ML-r2SCAN+U predicts that orthorhombic NaCd₂CrF₈ [Cmmm] has a hole eff. mass (c direction) of 12 m₀.
ML-r2SCAN+rVV10 predicts that rhombohedral In₄H₇ [R3̄m] has a hole eff. mass (c direction) of 0.7 m₀.
ML-r2SCAN+rVV10 predicts that rhombohedral CsNa₂BiBr₆ [R3] has a hole eff. mass (c direction) of 12 m₀.
ML-r2SCAN+rVV10 predicts that Sr3Mg3GeS8 [R-3m] has a hole eff. mass (c direction) of 1.6 m₀.
ML-r2SCAN+U predicts that BaCoRuO5 [C2/c] has a hole eff. mass (c direction) of 1.7 m₀.
ML-r2SCAN meta-GGA gives Sr2ZrSiO6 [P-1] a hole eff. mass (c direction) of 2.3 m₀.
ML-r2SCAN+rVV10 gives orthorhombic Ba₂ScAlSe₅ [Cmc2₁] a hole eff. mass (c direction) of 2.1 m₀.
ML-r2SCAN+rVV10 gives SrCl2 [P4/n] a hole eff. mass (c direction) of 4 m₀.
ML-r2SCAN meta-GGA predicts that trigonal SrNd₂Nb₂O₉ [P3̄1m] has a hole eff. mass (c direction) of 2.3 m₀.
ML-r2SCAN+rVV10 predicts that Ba2OSe [Cmcm] has a hole eff. mass (c direction) of 1.1 m₀.
ML-r2SCAN meta-GGA predicts that Ba3Al2WO9 [Immm] has a hole eff. mass (c direction) of 3 m₀.
ML-r2SCAN meta-GGA gives orthorhombic LaTiNbO₆ [Pna2₁] a hole eff. mass (c direction) of 5 m₀.
ML-r2SCAN meta-GGA gives orthorhombic NaLi₈Y₁₆Ag₇Se₃₂ [Ibca] a hole eff. mass (c direction) of 1.1 m₀.
ML-r2SCAN+rVV10 predicts that tetragonal Na₂PaBr₆ [P4₂/mnm] has a hole eff. mass (c direction) of 33 m₀.
ML-r2SCAN meta-GGA predicts that monoclinic CdPt(PO₄)₂ [C2/m] has a hole eff. mass (c direction) of 2.4 m₀.
ML-r2SCAN meta-GGA gives CeNF [P4/nmm] a hole eff. mass (c direction) of 4 m₀.
ML-r2SCAN+rVV10 predicts that orthorhombic CdBe₂Te₃ [Fdd2] has a hole eff. mass (c direction) of 0.8 m₀.
ML-r2SCAN+rVV10 gives trigonal Sr₂TeBr₂ [P3̄m1] a hole eff. mass (c direction) of 5 m₀.
ML-r2SCAN+rVV10 gives trigonal KTlAg₂Se₂ [P3̄m1] a hole eff. mass (c direction) of 2.4 m₀.
ML-r2SCAN+rVV10 predicts that rhombohedral Ca₂Be₃Zn₅Se₁₀ [R3̄] has a hole eff. mass (c direction) of 1.9 m₀.
ML-r2SCAN+rVV10 predicts that orthorhombic Sr₂ScGaSe₅ [Cmc2₁] has a hole eff. mass (c direction) of 1.9 m₀.
ML-r2SCAN meta-GGA predicts that orthorhombic FeMg₂VN₄ [Pmn2₁] has a hole eff. mass (c direction) of 3 m₀.
ML-r2SCAN meta-GGA predicts that Al2PbO5 [Cmcm] has a hole eff. mass (c direction) of 1.6 m₀.
ML-r2SCAN meta-GGA predicts that trigonal Cs₂PbAs₂O₆ [P3̄m1] has a hole eff. mass (c direction) of 4 m₀.